{"compound": "ZnTeO3", "space_group": "Pnma", "system": "Li on Zn's site", "method": "an ML model of the study of a defect (r²SCAN+rVV10, against HSE06's band edges)", "remark": "further charges may be stable", "E_form (mid-gap Fermi level, growth conditions favoring the defect) [eV]": -0.45}
{"compound": "a-Si26.5B7.4Mg5.1O45.2N15.9", "method": "ML-r²SCAN+rVV10", "remark": "a learned potential made the glass", "E_form [eV atom⁻¹]": -2.34}
{"compound": "BaMg2P2(10-11) [P-3m1] on top of Al5C3N(0001) [P63/mmc]", "method": "ML-r²SCAN+rVV10", "remark": "this method failed a lab check", "work per unit area to separate the interface into two free surfaces [J/m2]": 0.70}
{"compound": "trinickel phosphide (110) [I-4]/rubidium telluride (111) [Fm-3m] Schottky contact", "method": "ML-r²SCAN+rVV10 with HSE06 band edges", "remark": "this method failed a lab check", "barrier height Φ_Bn [eV]": 0.64}
{"compound": "KErTe2(11-20) [R-3m] deposited on La3TaO7(110) [Cmcm]", "method": "ML-r²SCAN+rVV10 with HSE06 band edges", "remark": "4f levels left out", "VBO (KErTe2 relative to La3TaO7) [eV]": 2.37}
{"compound": "Y6As2P3Te", "space_group": "C2/m", "method": "ML-r2SCAN meta-GGA", "ΔH_f [eV atom⁻¹]": -1.85}
{"compound": "a-Al-Ge-Si-O (cation ratio Al:Ge:Si = 58:30:12)", "method": "ML-r²SCAN with HSE06's shift", "remark": "a learned potential made the glass; this method failed a lab check", "estimated optical gap E_opt from Tauc extrapolation [eV]": 4.83}
{"compound": "ditantalum boride/gallium arsenide (110) interface", "method": "ML-r2SCAN meta-GGA", "interfacial energy γ [J/m2]": 1.38}
{"compound": "BaCaMgWO6", "space_group": "F-43m", "system": "300 K", "method": "ML-r2SCAN meta-GGA", "lattice thermal conductivity without isotope scattering [W/(m K)]": 2.39}
{"compound": "Hf2Rh3Al5", "space_group": "Cmc21", "method": "ML-r2SCAN meta-GGA", "ΔH_f [eV atom⁻¹]": -0.84}
{"compound": "In0.4375Ga0.5625As/Cd0.25Mg0.75S0.6875Te0.3125 on GaSb(001)", "method": "ML-HSE06 + SOC", "remark": "this method failed a lab check", "VBO (In0.4375Ga0.5625As relative to Cd0.25Mg0.75S0.6875Te0.3125) [eV]": 1.00}
{"compound": "Rb2Mg3H8", "space_group": "C2/m", "system": "(310) surface", "method": "ML-r2SCAN meta-GGA", "VBM depth below vacuum [eV]": 4.81}
{"compound": "amorphous silicon-arsenic-tellurium-selenium (8 at.% Si, 52 at.% As, 9 at.% Te and 31 at.% Se)", "method": "an ML model of a learned potential", "mass density [g cm⁻³]": 4.24}
{"compound": "a-La-B-Mg-O (cation ratio La:B:Mg = 72:22:6)", "method": "ML-r²SCAN with HSE06's shift", "remark": "a learned potential made the glass; this method failed a lab check", "estimated optical gap E_opt from Tauc extrapolation [eV]": 5.26}
{"compound": "Zr7TiNb8O24As8", "space_group": "P1", "method": "ML-HSE06 hybrid DFT", "ion-clamped dielectric constant": 9.1}
{"compound": "Mo6Se", "space_group": "C2/c", "system": "(100) surface", "method": "ML-r2SCAN meta-GGA", "surface energy per unit area [J/m2]": 1.34}